{"formula": "La2Sc3RuSn2", "sg": "P4/mmm", "xc": "ML-r²SCAN", "solar absorptance of an opaque sample [%]": 49.7}
{"formula": "Hf3NTe", "sg": "Cmcm, #63", "xc": "ML-r²SCAN", "solar absorptance of an opaque sample [%]": 45.2}
{"formula": "Ti3MgSe6", "sg": "P-3m1, #164", "xc": "ML-r²SCAN+rVV10", "solar absorptance of an opaque sample [%]": 64.8}
{"formula": "In2Au4CoCa", "sg": "R-3m, #166", "xc": "ML-r²SCAN", "solar absorptance of an opaque sample [%]": 31.6}
{"formula": "VCu2Zn9", "sg": "P6/mmm", "xc": "ML-r²SCAN", "solar absorptance of an opaque sample [%]": 34.9}
{"formula": "Ga5In3Mg2Hf6La12", "sg": "Cmmm, #65", "xc": "ML-r²SCAN", "solar absorptance of an opaque sample [%]": 39.9}
{"formula": "CuIn6Fe5", "sg": "Immm", "xc": "ML-r²SCAN", "solar absorptance of an opaque sample [%]": 41.7}
{"formula": "Sn6V6Zn", "sg": "I-4m2, #119", "xc": "ML-r²SCAN", "solar absorptance of an opaque sample [%]": 48.2}
{"formula": "Rh7Pt5TcFe8", "sg": "F-43m, #216", "xc": "ML-r²SCAN", "solar absorptance of an opaque sample [%]": 35.0}
{"formula": "MnMo4V5", "sg": "P4/mmm, #123", "xc": "ML-r²SCAN", "solar absorptance of an opaque sample [%]": 35.1}
{"formula": "Pt2Sc3Si3", "sg": "Cmcm, #63", "xc": "ML-r²SCAN", "solar absorptance of an opaque sample [%]": 49.4}
{"formula": "Hg4Zn6Ca3Sr6Ba6", "sg": "P-1, #2", "xc": "ML-r²SCAN", "solar absorptance of an opaque sample [%]": 36.8}
{"formula": "Mn3Ge", "sg": "Fm-3m, #225", "xc": "ML-r²SCAN", "solar absorptance of an opaque sample [%]": 50.2}
{"formula": "InZn3Ba2", "sg": "Fmmm, #69", "xc": "ML-r²SCAN", "solar absorptance of an opaque sample [%]": 38.9}
{"formula": "Ni3Al5Hf2La2", "sg": "Amm2, #38", "xc": "ML-r²SCAN", "solar absorptance of an opaque sample [%]": 42.3}
{"formula": "Ni3Gd2Ge", "sg": "R-3m, #166", "xc": "ML-r²SCAN", "solar absorptance of an opaque sample [%]": 40.4}
{"formula": "Rh5NiGaTiBa2", "sg": "P4/mmm, #123", "xc": "ML-r²SCAN", "solar absorptance of an opaque sample [%]": 43.5}
{"formula": "Re2CuAlGe4", "sg": "P4mm, #99", "xc": "ML-r²SCAN", "solar absorptance of an opaque sample [%]": 51.3}
{"formula": "MgNa2BaN", "sg": "P4/mmm, #123", "xc": "ML-r²SCAN", "solar absorptance of an opaque sample [%]": 59.4}
{"formula": "RhCo6Sb2", "sg": "P-62m, #189", "xc": "ML-r²SCAN", "solar absorptance of an opaque sample [%]": 39.6}
{"formula": "Au8Pd3Sn4Mg4La2", "sg": "I4/mmm, #139", "xc": "ML-r²SCAN", "solar absorptance of an opaque sample [%]": 33.9}
{"formula": "Al2Zn4Zr3", "sg": "C2/m, #12", "xc": "ML-r²SCAN", "solar absorptance of an opaque sample [%]": 48.8}
{"formula": "YLaSi4", "sg": "I41md, #109", "xc": "ML-r²SCAN", "solar absorptance of an opaque sample [%]": 35.8}
{"formula": "Mg2CuSi", "sg": "Fm-3m", "xc": "ML-r²SCAN", "solar absorptance of an opaque sample [%]": 31.4}